# Output of a DFT surrogate for materials that may not exist (not simulated directly)

Calculations on Pd5GeSe2 in I4/mmm with ML-r2SCAN+rVV10 yield a bulk modulus of 56 GPa. With ML-DFT (r2SCAN), we obtain for crystalline SbTa on a zirconia substrate (remark: a learned potential made the glass) a unrelaxed work of separation of 1.0 J/m². With ML-DFT (r2SCAN), we obtain for Pm2Ta3Mo3 in P-3m1 a bulk modulus of 122 GPa. Calculations on GaGeTeSe glass (atomic ratio Ga:Ge:Te:Se = 27:16:7:50) with ML-r2SCAN+rVV10 (remark: a learned potential made the glass) yield a Young's modulus of 33 GPa. Calculations on the β-(AlxIn1−x)2O3 (x = 0.75)–β-AlInxGa1−xO3 (x = 0.25) heterointerface, (010) orientation, at the in-plane lattice constant of β-Ga2O3 with an ML model of a dielectric-dependent hybrid + SOC (remark: this method failed a lab check) yield an electron barrier from the first layer into the second of -0.2 eV. Calculations on lanthanum in contact with zinc oxide (000-1) with ML-DFT (r2SCAN) yield an interface energy of -7.1 J/m². Calculations on MnFe2F8 in Cmmm with ML-hybrid DFT (HSE06) yield an electronic permittivity of 2.6. With ML-r2SCAN+rVV10, we obtain for the (001) surface of CsTmZnTe3 in Cmcm (remark: 4f levels left out) an ionization potential of 4.6 eV.